Surrogate-model predictions

crystal & symmetry & case & method & result \\
\hline
HfSiO4 & I41/amd & Be on Hf's site next to Fe on Si's site & estimated hybrid DFT (HSE06) & pairing energy for Be_Hf• + Fe_Si• → (Be_Hf–Fe_Si)•• (positive if bound) 1.1 eV \\
4H-silicon carbide & P6₃mc & nitrogen substitutional on carbon next to a tantalum substitutional on carbon & ML-predicted hybrid DFT (HSE06) & pairing energy for N_C• + Ta_C• → (N_C–Ta_C)•• (positive if bound) -0.12 eV \\
monoclinic IGZO (InGaZnO₄) & P2/m & germanium substitutional on indium next to a sodium substitutional on zinc, compositionally ordered alloy & ML-predicted hybrid DFT (HSE06) & pairing energy for Ge_In• + Na_Zn× → (Ge_In–Na_Zn)• (positive if bound) 0.32 eV \\
beta-silicon nitride & - & indium substitutional on silicon next to an interstitial oxygen atom & ML-hybrid DFT (HSE06) & pairing energy for E_F at the VBM (positive if bound) 0.77 eV \\
cubic diamond (carbon) & - & substitutional sulfur impurity next to an interstitial beryllium atom & estimated hybrid DFT (HSE06) & pairing energy for S_C• + Beᵢ• → (S_C–Beᵢ)•• (positive if bound) 0.03 eV \\
molybdenite (molybdenum disulfide) & P6₃/mmc & aluminum substitutional on molybdenum next to a hafnium substitutional on molybdenum & surrogate hybrid DFT (HSE06) & pairing energy for Al_Mo′′ + Hf_Mo′ → (Al_Mo–Hf_Mo)′′′ (positive if bound) -0.29 eV \\
HfO2 & Pca21 & Lu on Hf's site next to Sc on Hf's site & ML-predicted hybrid DFT (HSE06) & pairing energy for Lu_Hf× + Sc_Hf× → (Lu_Hf–Sc_Hf)× (positive if bound) 0.83 eV \\
silicon (Si) & - & substitutional tellurium impurity next to an interstitial copper atom & ML-estimated hybrid DFT (HSE06) & pairing energy for Te_Si• + Cuᵢ• → (Te_Si–Cuᵢ)•• (positive if bound) -0.11 eV \\
gallium arsenide (GaAs) & - & selenium substitutional on arsenic next to a titanium substitutional on gallium & ML-hybrid DFT (HSE06) & pairing energy for Se_As• + Ti_Ga• → (Se_As–Ti_Ga)•• (positive if bound) -0.37 eV \\
theta-alumina & - & antimony substitutional on aluminum next to a tungsten substitutional on aluminum & ML-hybrid DFT (HSE06) & pairing energy for Sb_Al× + W_Al• → (Sb_Al–W_Al)• (positive if bound) 0.42 eV \\
gallium nitride (GaN) & - & fluorine substitutional on nitrogen next to an yttrium substitutional on gallium & estimated hybrid DFT (HSE06) & pairing energy for F_N•• + Y_Ga× → (F_N–Y_Ga)•• (positive if bound) 0.51 eV \\
zinc selenide (ZnSe) & - & aluminum substitutional on zinc next to a carbon substitutional on zinc & estimated hybrid DFT (HSE06) & pairing energy for Al_Zn• + C_Zn× → (Al_Zn–C_Zn)• (positive if bound) 0.36 eV \\
wurtzite beryllium oxide & - & strontium substitutional on beryllium next to an interstitial hydrogen atom & ML-predicted hybrid DFT (HSE06) & pairing energy for Sr_Be′′ + Hᵢ′ → (Sr_Be–Hᵢ)′′′ (positive if bound) -0.08 eV \\
sinoite (disilicon dinitride oxide) & - & sulfur substitutional on oxygen next to an interstitial potassium atom & estimated hybrid DFT (HSE06) & pairing energy for S_O• + Kᵢ• → (S_O–Kᵢ)•• (positive if bound) -0.46 eV \\
diamond-cubic Ge & Fd-3m & Bi on Ge's site next to Pd on Ge's site & ML-estimated hybrid DFT (HSE06) & pairing energy for Bi_Ge• + Pd_Ge′′ → (Bi_Ge–Pd_Ge)′ (positive if bound) 0.77 eV \\
monoclinic ZrO2 & P21/c & Ti on Zr's site next to interstitial C & estimated hybrid DFT (HSE06) & pairing energy for Fermi level at the host's own trapped hole's level (positive if bound) 0.56 eV \\
zircon-type ZrSiO₄ & - & aluminum substitutional on silicon next to an interstitial vanadium atom & surrogate hybrid DFT (HSE06) & pairing energy for E_F at the VBM (positive if bound) 0.89 eV \\
indium phosphide (InP) & - & niobium substitutional on indium next to an yttrium substitutional on indium & ML-predicted hybrid DFT (HSE06) & pairing energy for E_F at the VBM (positive if bound) 0.04 eV \\
alpha-quartz silica & P3₂21 & interstitial lithium atom next to a silicon self-interstitial & estimated hybrid DFT (HSE06) & pairing energy for E_F at midgap (positive if bound) -0.45 eV \\
monoclinic ordered Hf₀.₅Zr₀.₅O₂ & Pc & yttrium substitutional on zirconium next to a hafnium vacancy defect, compositionally ordered alloy & ML-predicted hybrid DFT (HSE06) & pairing energy for Y_Zr× + v_Hf× → (Y_Zr–v_Hf)× (positive if bound) 0.95 eV \\
aluminum nitride (AlN) & - & molybdenum substitutional on aluminum next to a silicon substitutional on aluminum & ML-estimated hybrid DFT (HSE06) & pairing energy for Mo_Al× + Si_Al• → (Mo_Al–Si_Al)• (positive if bound) 0.15 eV \\
rutile titanium dioxide & P4₂/mnm & iodine substitutional on oxygen next to an oxygen vacancy defect & estimated hybrid DFT (HSE06) & pairing energy for neutral pair from neutral constituents (positive if bound) 0.37 eV \\
cadmium telluride (CdTe) & - & hafnium substitutional on cadmium next to an interstitial hydrogen atom & surrogate hybrid DFT (HSE06) & pairing energy for E_F at midgap (positive if bound) -0.06 eV \\
alpha-quartz germanium dioxide & P3₁21 & interstitial hydrogen atom next to an interstitial nitrogen atom & ML-hybrid DFT (HSE06) & pairing energy for neutral pair from neutral constituents (positive if bound) 4.37 eV \\